Predictions of a model fitted to DFT for materials that may not exist

## In9AgSn2Hg2S20 [I-42m]
ML-HSE06 results
ion-clamped dielectric constant: 6.25